cubic K12 Ta3 Te16 V1 in P4̄3m; ML-r²SCAN+rVV10; modulus of rigidity 5.0 GPa
scheelite-type CaZnF₄, F vacancy defect, in the growth that favours it most; ML-r²SCAN with HSE06 band edges (remark: further charges may be stable); defect formation energy E^f for a mid-gap Fermi level -0.34 eV
amorphous Ga50Zn31Te19 oxide; ML-r²SCAN+rVV10 (remark: a learned potential made the glass); ρ 5.32 g cm⁻³
amorphous lanthanum silicon oxynitride (Si/(La+Si) = 0.31, N/(N+O) = 0.27); ML-r2SCAN meta-GGA (remark: a learned potential made the glass); ΔE_f -2.86 eV per atom
monoclinic Br4 Li1 Sc1 in P2/c; ML-r²SCAN+rVV10 (remark: without LO-TO splitting); highest phonon wavenumber at q = 0 (without LO–TO splitting) 321 cm^-1
cubic Co1 Sn8 Zr3 in Pm3̄m, neutral Sn vacancy defect, Sn-rich; ML-r2SCAN meta-GGA; defect formation energy 0.56 eV
Pt₃Fe/a-HfSiO₄ stack; ML-r2SCAN meta-GGA (remark: a learned potential made the glass; this method failed a lab check); metal gate effective work function 5.26 eV
orthorhombic Cu₃Al(100)/cubic germanium telluride (100) stack; ML-r²SCAN+rVV10 (remark: this method failed a lab check); work of separation W_sep 1.28 J/m²